Values estimated by a neural network for real and hypothetical materials (not simulated directly).

1. Ru₂TiO₇ (space group P2₁/c, no. 14), ruthenium-site dysprosium: ML-r2SCAN+rVV10 with HSE06 band edges (remark: further charges may be stable; 4f levels left out) (+1/0) charge transition level above the VBM 0.58 eV
2. KCuS (space group Pnma), Mg on Cu's site: ML-r2SCAN+rVV10 with HSE06 band edges (remark: further charges may be stable) (+1/0) charge transition level above the VBM 1.94 eV
3. SnSi₂As₄ (space group P-42m, no. 111), arsenic monovacancy: ML-DD-RSH-CAM (remark: further charges may be stable) (+1/0) charge transition level above the VBM 0.16 eV
4. Zn₂Al₅Sr₂HS₁₂ (space group Cc, no. 9), aluminum-site cobalt: ML-DFT-HSE06 (remark: further charges may be stable) (+1/0) charge transition level above the VBM 0.19 eV